A fitted model's guesses for possibly hypothetical materials.

- In2SbS (space group P4/mmm), (110) surface: ML-DFT-r2SCAN surface energy 0.3 J/m2